Approximate values from a learned model for real and hypothetical materials (not calculations):

Formula & Space group & Functional & Remark & Result \\
\hline
ScAuGe & Pnma & ML-r2SCAN & - & plasma energy 1.1 eV \\
ZnFeVO5 & P4_122 & ML-PBEsol+U & - & ε(0) 24 \\
HfMo on amorphous Al2O3 with 7 O/nm² between them & - & ML-r2SCAN & a learned potential made the glass; this method failed a lab check & metal gate effective work function 3.9 eV \\
SrZrO3/KTa0.5Sb0.5O3, pseudomorphic on BaSnO3(001) & - & an ML model of a dielectric-dependent hybrid+SOC & this method failed a lab check & CBO (second layer − the first layer) -1.4 eV \\
amorphous S50Si29Ti15Ba6 oxide & - & ML-r2SCAN+rVV10 & a learned potential made the glass & E 50 GPa \\
CaScPt2Zn & I-4m2 & ML-r2SCAN & - & E_form -1.0 eV atom⁻¹ \\
CsRb2TlAt4 & Pmm2 & ML-r2SCAN+rVV10 & - & bulk elastic modulus 12 GPa \\
SrPtTe & P2_13 & ML-PBEsol & - & resistivity ρ at 300 K 67 μΩ-cm \\